Machine-learning estimates, not calculations

4H-silicon carbide in P63mc, #186, migration of the Ta interstitial, q=+2 by ML-predicted r2SCAN → migration barrier 2.46 eV
monoclinic hafnium oxide in P21/c, #14, O on the Hf site adjacent to Fe at an interstitial site by ML-HSE06 → binding energy (positive if they attract) (O_Hf(-2) + Fe_i(0) → O_Hf–Fe_i(-2)) 2.64 eV
cubic gallium arsenide, Mo at the Ga position adjacent to Fe at an interstitial site by ML-HSE06 → binding energy (positive if they attract) (Fermi level at the valence band's top) -0.36 eV
α-gallium nitride, S at the N position adjacent to Be at an interstitial site by ML-predicted HSE06 → binding energy (positive if they attract) (Fermi level at the conduction band's bottom) -0.38 eV
alpha-quartz SiO2 in P3221, C on O's site next to Fe on Si's site by surrogate HSE06 (remark: shallow levels aren't counted) → transition level above valence band (+2/+1) 1.12 eV
monoclinic zirconia in P21/c, #14, Ca at the Zr position adjacent to Cu at an interstitial site by ML-HSE06 → binding energy (positive if they attract) (between neutral defects) 5.79 eV
anatase TiO2 in I41/amd, Zn on Ti's site next to a vacancy of Ti by ML-HSE06 (remark: shallow levels aren't counted) → transition level above valence band (+1/0) 0.75 eV